Estimates, from a fitted model

This thesis concerns SbRe2, which has an ML-estimated Debye temperature of 385 K.